# Predictions of a model fitted to DFT for possibly hypothetical materials (not calculations)

Crystal & Symmetry & System & Functional & Frequency ω at which the normalized cumulative κL reaches 90% [cm-1] \\
\hline
C4H6O2N4 & Cmcm, No. 63 & at 300 K & ML-r²SCAN+rVV10 & 251 \\
BaSrV2P2O10 & Cmcm, No. 63 & at 300 K & ML-r²SCAN+U & 251 \\
KNa4LiAlP9 & Cmc21, No. 36 & at 300 K & ML-DFT (r2SCAN) & 151 \\
Rb3Gd(AsO4)2 & P21/m, No. 11 & at 300 K & ML-DFT (r2SCAN) & 156 \\
SrSm6O4(PO4)4 & P-1 & at 300 K & ML-DFT (r2SCAN) & 153 \\
MgGe(SbO4)2 & C2/m & at 300 K & ML-DFT (r2SCAN) & 226 \\
Sn3PbS8 & C2/m, No. 12 & at 300 K & ML-DFT (r2SCAN) & 106 \\
SeP & C2/m, No. 12 & at 300 K & ML-r²SCAN+rVV10 & 150 \\